Nb3Mo/Al2O3 interface by ML-r²SCAN (remark: a learned potential made the glass; this method failed a lab check) → metal gate effective work function 3.9 eV
PbSn3Sr9SeO19 (space group Cm) by ML-HSE → estimated bandgap 3.0 eV
Ga2Sc6O (space group Fm-3m) by ML-r²SCAN → E_f -1.0 eV/atom
Al43.3O40.3N16.4 glass by ML-r2SCAN with HSE06's shift (remark: a learned potential made the glass; this method failed a lab check) → estimated Tauc band gap 4.5 eV
KRhU2S4 (space group Cmcm), (010) surface by ML-r²SCAN → surface energy σ 0.4 J/m²
PrGaO3 (space group R-3c) by ML-PBE0 (remark: without LO-TO splitting) → maximum zone-center phonon frequency (no LO-TO splitting) 723 1/cm
tin dioxide (space group P42/mnm), Ag_Sn by ML-HSE (remark: further charges may be stable) → (0/-) thermodynamic transition level above the valence band edge 1.4 eV
Pt3Pb/Ga2AsP (001) stack by ML-r2SCAN with HSE06 band edges (remark: this method failed a lab check) → n-type SBH 1.2 eV
interface of Ge0.03125Si0.96875 with Ge on a (110) Ge substrate by ML-HSE06+SOC (remark: this method failed a lab check) → CBO (Ge relative to Si0.96875Ge0.03125) 0.4 eV
Y2P (space group I4/mmm) by ML-r²SCAN → bulk elastic modulus 74 GPa
Ti-Nb-Mg-O glass (cation ratio Ti:Nb:Mg = 60:23:17) by ML-r2SCAN+rVV10 (remark: a learned potential made the glass) → formation energy -3.2 eV/atom
LaPO4 (010) (monazite structure) covered by CuAu (101) by ML-r2SCAN+rVV10 with HSE06 band edges → n-type SBH 4.0 eV
(001) Na3PuP3O11 surface (space group P-1), from the bulk band edges by ML-r²SCAN → IP 6.4 eV
NbNaP2S7 (space group C2) by ML-r2SCAN and HSE06 → ion-clamped dielectric constant 5.1
Sn29Zn5Ba4K2 (space group R3m) by ML-r2SCAN+rVV10 → E_f -0.2 eV/atom
Sc3CoC4/Si (110) stack by ML-r2SCAN with HSE06 band edges (remark: this method failed a lab check) → n-type SBH 0.4 eV
amorphous Se79Ca21 oxide by ML-r²SCAN (remark: a learned potential made the glass) → ε_s 9
YCa4Te5 (space group I4/mmm) by ML-r2SCAN+rVV10, quasi-harmonic to first order → r²SCAN orientation-averaged coefficient of linear thermal expansion at 300 K 14 ×10⁻⁶ K⁻¹
interface of Ag0.5Na0.5TaO3 with BaTiO3 on a (001) NaTaO3 substrate by an ML model of a dielectric-dependent hybrid+SOC (remark: this method failed a lab check) → CBO (BaTiO3 relative to Na0.5Ag0.5TaO3) -0.4 eV
SnNb2 (space group P-4), Sn–Nb exchange defect, charge: 0 by ML-r²SCAN → formation energy of a close antisite pair 2.0 eV
Li20Zr3Sc21Pt4 (space group C2/c) by ML-r²SCAN → free-carrier plasma frequency 1.5 eV
RbTbS2 (10-14) (R-3m) deposited on MoO2 (010) (P21/c) by ML-r2SCAN+rVV10 (remark: this method failed a lab check) → work of separation 0.6 J/m²
BeSi3B21As3 (space group Pm) by ML-HSE → estimated bandgap 2.3 eV
ferric arsenate (space group I41/amd), Fe diffusion via vacancies, ion charge: 3, path: the easiest by ML-HSE06 on a learned potential's paths → barrier height for migration 1.6 eV
MgPdF6 (0001) (R-3)/CuAlO2 (10-10) (P63/mmc) by ML-r2SCAN+rVV10 with HSE06 band edges → VBO (MgPdF6 relative to CuAlO2) -2.8 eV
aluminum niobate (space group P2/c), Nb_i by ML-r2SCAN with HSE06 band edges (remark: further charges may be stable) → (0/-) thermodynamic transition level above the valence band edge 4.1 eV
Th2COTe (space group Cccm) by ML-GW (G0W0@r2SCAN) → estimated bandgap 1.7 eV
(100) InCdSbSe surface (space group Pca21) by ML-r2SCAN+rVV10 → IP 5.2 eV
KRbMnVF6 (space group Fm-3m) by ML-HSE → ion-clamped dielectric constant 2.2
interface of Ge0.09375Si0.90625 with Ge0.1875Si0.8125 on a (001) ZnS substrate by ML-HSE06+SOC (remark: this method failed a lab check) → VBO (Si0.90625Ge0.09375 relative to Si0.8125Ge0.1875) -0.1 eV
Sr2Ca5La5Mg2Zr2 (space group P1), neutral Mg vacancy, Mg-rich by ML-r²SCAN → ΔE_f 1.0 eV
Rh3HfSr2 (space group Pmm2) by ML-r²SCAN → E_f -0.5 eV/atom